Neural-network predictions for materials that may not exist (not simulated directly):

| Formula | Space group | Case | Functional | Remark | Result |
|---|---|---|---|---|---|
| tetragonal CuZn₂AlS₄ | I-4, #82 | - | ML-r2SCAN+rVV10 | - | predicted band gap 2.17 eV |
| orthorhombic CaTa₂O₄ | Pbcm, #57 | Ca-site Al (Al_Ca), in the growth limit that most favours this defect | ML-r2SCAN with HSE06 band edges | further charges may be stable | formation energy with Fermi level in mid gap 2.53 eV |
| (010)-oriented monoclinic ordered Cd₀.₅Zn₀.₅Te surface | Cm, #8 | from the bulk band edges | ML-HSE06 | - | ionization potential 5.62 eV |
| monoclinic SbSi₂ | C2/m, #12 | - | ML-r2SCAN+rVV10 | without LO-TO splitting | top optical phonon 502 cm⁻¹ |
| (001)-oriented orthorhombic Y₄MgCu₃ surface | Pmmm, #47 | - | ML-optB86b-vdW | - | work function 3.37 eV |
| Ni₂Si/SiGe(001) contact | - | - | ML-r2SCAN with HSE06 band edges | this method failed a lab check | electron barrier 0.71 eV |
| monolayer Sb₂Te₃ contacted by Zr(0001) | - | - | ML-r2SCAN+rVV10 with HSE06 band edges | this method failed a lab check | electron barrier -0.14 eV |
| monoclinic Ni₄V₂O₉ | P2₁, #4 | vanadium vacancy (Vac_V) | ML-r2SCAN with HSE06 band edges | further charges may be stable | transition level above valence band (+1/0) 0.67 eV |